Predictions of a model fitted to DFT for known or invented materials (not calculations).

Crystal	Symmetry	Functional	Remark	Result
junction between Cd₀.₃₁₂₅Zn₀.₆₈₇₅Se and Zn₀.₅₆₂₅Cd₀.₄₃₇₅Se₀.₇₅Te₀.₂₅ grown on MgS₀.₄₃₇₅Se₀.₅₆₂₅(001)	-	ML-HSE06 + spin-orbit coupling	this method failed a lab check	conduction band offset (Zn₀.₅₆₂₅Cd₀.₄₃₇₅Se₀.₇₅Te₀.₂₅ relative to Zn₀.₆₈₇₅Cd₀.₃₁₂₅Se) 0.00 eV
Ca₂CuHBrO₃	P1̄, triclinic	ML-r2SCAN and HSE06	-	ε_s 9.4
Y₁₁Pd₄Zn₉	Cmmm, orthorhombic	ML-r²SCAN	-	Drude plasma energy ħΩ_p 2.85 eV
BaY electrode on amorphous ZrO₂	-	ML-r²SCAN	a learned potential made the glass; this method failed a lab check	EWF 3.54 eV
monolayer PdSe₂ contacted by TiC(100)	-	ML-r2SCAN+rVV10	-	work per unit area to rigidly separate the interface 0.98 J m⁻²
Y₂Al₅In₂BRh₄O₁₇	Pmc2₁, orthorhombic	ML-HSE	-	ε_∞ 5.31
Ag₂Cd₃F₈	C2/m, monoclinic	ML-r²SCAN	-	ε_s 7.1
Re₄Co(101̄4)	R3̄m, rhombohedral	ML-r²SCAN	-	vacuum work function 4.70 eV